Estimates for ideal, clean interfaces

surrogate r2SCAN+rVV10 run on hexagonal ZrNi3(0001) grown on orthorhombic lead(II) oxide (100) (remark: this method failed a lab check: work of separation) finished: work of separation = 1.26 J/m²
surrogate r2SCAN+rVV10 run on body-centered cubic niobium(100) grown on orthorhombic zinc silicon nitride (100) (remark: this method failed a lab check: work of separation) finished: work of separation = 2.9 J/m²
surrogate r2SCAN+rVV10 run on rutile-type iridium oxide (110) grown on rhombohedral calcium cyanamide (01-12) (remark: this method failed a lab check: work of separation) finished: work of separation = 1.4 J/m²
surrogate r2SCAN+rVV10 run on hexagonal LaCu2(10-11) grown on hexagonal close-packed osmium(10-10) finished: work of separation = 3.79 J/m²